Estimated by a model fitted to DFT

According to ML-HSE06, a vacancy of C next to interstitial Cr in 4H-SiC [P63mc] has a binding energy (positive if they attract) (v_C(0) + Cr_i(0) → v_C–Cr_i(0)) of 3.79 eV.